# Neural-network predictions for real and hypothetical materials (not calculations)

## Ni3SnGe2 in P6/mmm
ML-r²SCAN results
Fermi-level density of states: 0.467 per eV per atom

## BiS2Se6 in C2/m
ML-r2SCAN+rVV10 results
Fermi-level density of states: 0.339 per eV per atom